Calculated results with some random noise added

Compound, Space group, Case, Theory, Remark, Result
monoclinic HfO2, -, substitutional S on the O site paired with the O monovacancy at nearest-neighbour distance, approximate HSE06, S_O–v_O(+8) is lower with its parts further apart; S_O–v_O(+8) has rearranged away from the named sites; S_O–v_O(+8) may not be converged; the host may rearrange around S_O–v_O(+8); S_O(+8) may not be converged; a level of S_O–v_O may be missing, Fermi-level-dependent binding energy at the host's own trapped hole's level -2.55 eV
HfZrO4, Pc, "interstitial H atom next to the Ta_Hf substitutional defect, an ordered alloy", approximate HSE06, -, transition level above valence band (-1/-2) 5.09 eV